(101̄4) TaNi₄Ga₃ surface in R3̄m | an ML model of the study of adsorption in HSE06+D4 (starting from r²SCAN's structures) | energy of adsorption of NH₃ from the D4-corrected HSE06 hybrid functional -1.4 eV
Ni9PdGa2 in P4/mmm, (110) surface | an ML model of the study of adsorption in HSE06+D4 (starting from r²SCAN+rVV10's structures) | energy of adsorption of CO from the D4-corrected HSE06 hybrid functional -2.2 eV
(112) Ni₇Zn₅O₁₂ surface in P4/mmm | an ML model of the study of adsorption in HSE06+D4 (starting from r²SCAN's structures) | HSE06+D4 adsorption energy of carbon 3.5 eV
(110) GeGa surface in Pm3̄m | an ML model of the study of adsorption in HSE06 (starting from r²SCAN's structures) | hybrid-DFT (HSE06) adsorption energy for *H 0.0 eV
(101) CdMgZr₂O₆ surface in P4/mmm | ML-RPBE | hydrogen adsorption energy calculated with the RPBE functional 0.3 eV
Ru2FeSn3 in Cmmm, (001) surface | an ML model of the study of adsorption in HSE06 (starting from r²SCAN's structures) | energy of adsorption of CO from the Heyd–Scuseria–Ernzerhof (HSE06) functional -2.0 eV
(201) AlVN₂ surface in P4₁22 | ML-r2SCAN meta-GGA | DFT-r2SCAN adsorption energy of atomic hydrogen -0.7 eV
(001) Sc₅ZrC₄ surface in P4/mmm | ML-RPBE | carbon adsorption energy calculated with the RPBE functional 0.5 eV
(110) RhAu₃Sc₂ surface in Cmc2₁ | an ML model of the study of adsorption in HSE06 (starting from r²SCAN's structures) | energy of adsorption of CO from the Heyd–Scuseria–Ernzerhof (HSE06) functional -1.5 eV
(131) FeNiB surface in Fmmm | ML-r2SCAN meta-GGA | DFT-r2SCAN HCOO adsorption energy -1.9 eV
(101̄1) Li₂AcPt₃ surface in P6/mmm | ML-RPBE | oxygen adsorption energy calculated with the RPBE functional -0.9 eV
(100) rhodium silicide surface in P2₁3 | ML-r2SCAN meta-GGA | DFT-r2SCAN adsorption energy of atomic sulfur -0.9 eV
(201) TiMo₂B₂ surface in P4/mbm | ML-RPBE | carbon adsorption energy calculated with the RPBE functional 1.3 eV
(203̄) HfTaNb₄ surface in C2/m | ML-r2SCAN meta-GGA | DFT-r2SCAN adsorption energy of atomic hydrogen -1.1 eV
(151) VFe₆Al₅ surface in Cmmm | an ML model of the study of adsorption in HSE06+D4 (starting from r²SCAN+rVV10's structures) | HSE06+D4 adsorption energy of carbon 1.4 eV
(112) La₅Zn₄In surface in P4/mmm | an ML model of the study of adsorption in HSE06 (starting from r²SCAN's structures) | energy of adsorption of NH₃ from the Heyd–Scuseria–Ernzerhof (HSE06) functional -0.7 eV